The (001) face of As2 Fe2 O7 (space group C2) was studied in an ML model of the study of adsorption in HSE06+D4 (starting from r²SCAN's structures), where its adsorption energy of OH by HSE06+D4 equals 0.13 eV.
The (20-1) face of Al1 Ge1 Mo1 (space group C2) was studied in ML-r2SCAN, where its adsorption energy of O by r2SCAN equals -1.22 eV.
The (0001) surface of Rh2Te3 (space group R-3m) was studied in ML-RPBE, where its adsorption energy of N by RPBE equals 2.58 eV.
Within ML-RPBE, the (11-23) face of C1 Nb2 S1 (space group P-6m2) is found to have an adsorption energy of N by RPBE of -1.33 eV.
The (001) face of Cd1 N6 P2 Zn3 (space group P21) was studied in ML-r2SCAN, where its adsorption energy of Cl by r2SCAN equals -0.39 eV.
Within an ML model of the study of adsorption in HSE06+D4 (starting from r²SCAN's structures), the (10-10) face of C2 Sn1 Ti3 (space group P63/mmc) is found to have an adsorption energy of C by HSE06+D4 of 2.45 eV.
The (110) face of Cr1 Fe1 Rh2 (space group I4/mmm) was studied in ML-BEEF-vdW, on RPBE's structures, where its adsorption energy of O by BEEF-vdW equals -0.76 eV.
The (10-12) face of Ca2 Ge3 Zn1 (space group P6/mmm) was studied in ML-RPBE, where its adsorption energy of H by RPBE equals -0.21 eV.